Surrogate-model predictions

Within surrogate HSE06 hybrid DFT, Ba on Ga's site next to interstitial H in wurtzite GaN (space group P63mc) is found to have a binding energy (positive if they attract) (between neutral defects) of 3.73 eV.

The In$_{\mathrm{Zr}}$–H$_{\mathrm{i}}$ complex in m-O$_2$Zr was studied in ML-HSE06 hybrid DFT, where its binding energy (positive if they attract) (between neutral defects) equals 4.88 eV.